formula; space group; system; method; remark; result
TiB on a BeTe (001) substrate; -; -; ML-DFT (r2SCAN); -; specific interface energy γ_i 1.4 J m⁻²
Ru2P on an AlGaAs2 (001) substrate; -; -; ML-DFT (r2SCAN); -; specific interface energy γ_i 1.0 J m⁻²
hexagonal Si3N4; P63/m; Al dopant on a Si site; ML-hybrid DFT (HSE06); further charges may be stable; acceptor ionization energy (0/−) 0.5 eV
non-crystalline Ge9Sb6Se85; -; -; ML-r2SCAN+D3; a learned potential made the glass; predicted gap without tail states 1.5 eV
BiOI (001) [P4/nmm] with a SnF3 (111) [Fm-3m] overlayer; -; -; ML-r2SCAN+rVV10 with HSE06 band edges; -; valence-band offset (film minus the substrate) -0.3 eV
CaCN2 (11-20) [R-3m]/AgLaOS (102) [P4/nmm] interface; -; -; ML-r2SCAN+rVV10; this method failed a lab check; interfacial work of separation 0.9 J m⁻²
tetragonal KAlTe2 (potassium aluminum telluride); I-42d; -; ML-r2SCAN+rVV10; -; predicted electronic band gap 2.6 eV
tetragonal Li-Au compound LiAu3 (0 0 1); P4/mmm; -; ML-RPBE; -; RPBE-calculated adsorption energy E_ads for OOH 3.8 eV
orthorhombic Sr3CrO (strontium chromium oxide); Pnma; (1 0 1) slab; ML-r2SCAN+rVV10; -; work function φ 2.7 eV
non-crystalline 53Nb2O5-31Ta2O5-16La2O3 (mol%); -; -; ML-DFT (r2SCAN); a learned potential made the glass; static k value 21
SnS2 monolayer/Ru (11-20) interface; -; -; ML-r2SCAN+rVV10 with HSE06 band edges; this method failed a lab check; n-type SBH 0.7 eV
tetragonal Ba-Zn-Cu-Rh compound Ba4ZnCu2Rh3; I-4m2; -; ML-DFT (r2SCAN); -; enthalpy of formation -0.2 eV per atom